# Surrogate-model predictions for real and hypothetical materials (not first-principles results)

Within ML-HSE06+SOC, In0.875Ga0.125As/In0.0625Al0.9375Sb on InAs(110) (remark: this method failed a lab check) is found to have a hole barrier from the first layer into the second of -0.31 eV.
Within ML-r²SCAN with HSE06 band edges, a Mg antisite on the Cd site in ordered Mg₀.₈Cd₀.₂O (space group I4̄m2, #119) (in the growth that favours it most) (remark: further charges may be stable) is found to have a formation energy with Fermi level in mid gap of -0.29 eV.